Neural-network predictions for materials that may not exist

According to ML-r²SCAN, LaV6Sn6 (space group P3_121, #152) has a plasma frequency of 1.40 eV. According to ML-r2SCAN+rVV10, Mg3Se2I2 (space group P4/nmm, #129) has a bulk modulus of 31.3 GPa. According to ML-r2SCAN with HSE06 band edges, the CuAl2/CdSe(000-1) interface (remark: this method failed a lab check) has an electron barrier of -0.18 eV. At the ML-r²SCAN level, Mg and Nb on each other's sites in MgNb8 (space group C2/m) (charge: 0) shows an energy to exchange two nearby atoms of 0.10 eV. According to ML-r²SCAN, YNO4 (space group Cmc2_1, #36) has a mean electron mass of 3.8 m_e. According to ML-r²SCAN, Tl2VTe3O12 (space group R-3m, #166) (calculated at 300 K) has an isotopically pure lattice thermal conductivity of 2.15 W/(m K). At the ML-r2SCAN+rVV10 level, In6S7(100) (P2_1/m) with a WC(10-10) (P-6m2) overlayer (remark: this method failed a lab check) shows a work of separation of 1.13 J/m². At the ML-r²SCAN level, ordered MgSn0.5Si0.5As2 (space group I-4, #82) (remark: without LO-TO splitting) shows a top optical phonon of 372 cm-1. According to ML-r²SCAN, the neutral Mg vacancy (V_Mg) in MgWO4 (space group P-1, #2) (Mg-rich regime) has a defect formation energy of 10.23 eV. At the ML-r2SCAN+rVV10 level, a dilute S solute in Sb (space group R-3m) shows a heat of solution from its element of 0.23 eV. At the ML-HSE06 + spin-orbit coupling level, the interface of In0.8125Al0.1875As0.5P0.5 with Al0.9375Ga0.0625As0.8125Sb0.1875 on InP(001) (remark: this method failed a lab check) shows a hole barrier from the first layer into the second of -0.12 eV. According to ML-r²SCAN, V5ZnBi3 (space group P6_3/mcm, #193) has a plasma frequency of 1.72 eV. At the ML-r2SCAN+U level, Ca2Be2FeTa2O10 (space group P-1, #2) (remark: without LO-TO splitting) shows a top optical phonon of 911 cm-1. According to an ML model of the study of a defect (r2SCAN, against HSE06's band edges), F at an interstitial site (F_i) in Ag3SbS4 (space group Pmn2_1, #31) (remark: further charges may be stable) has a defect's formation energy in mid-gap, under the growth that favours it of 0.96 eV. At the ML-PBEsol + spin-orbit coupling level, MgIn2As2 (space group P6_3/mmc, #194) shows a phonon-limited resistivity at 300 K of 64 μΩ cm. According to ML-r²SCAN, an amorphous SiO2/HfO2 stack with an oxide layer whose cations are 75% boron and 25% germanium (remark: a learned potential made the glass; this method failed a lab check; the HfO2 is largely crystalline) has a threshold shift of -0.151 V.